Estimated by a model fitted to DFT

Crystal; Space group; Case; Method; Result
Al2O3; C2/m; Ag migration by the interstitial mechanism, θ-phase, charge 0; ML-estimated r²SCAN; migration barrier 0.21 eV
4H-SiC; -; K interstitial paired with the O interstitial (K(i)–O(i)); ML-HSE; complex binding energy (positive if bound) for (K(i)-O(i))^{•} from K(i)^{•} + O(i)^{×} 0.73 eV